Estimates, from a fitted model

For each compound: ML-estimated forbidden gap [electronvolts]; ML-estimated volume per atom [Å³]; ML-estimated tensile modulus [GPa]
Hg0.99Cd0.01S: 1.76, 24, 35.5
In4SnSe7: 1.76, 28, 38.1
CuTiCl4.8F1.2: 2.21, 22, 23.6
Co2WSe4: 0.58, 18.2, 82
In2FeS3.7Se0.3 [Fd-3m, cubic]: 1.39, 22, 66
Zn2.9Ca0.1N2: 1.48, 11.8, 161
SbAlS2Se: 1.80, 25, 36.1
B0.95Bi0.05PS4: 2.77, 22, 23.7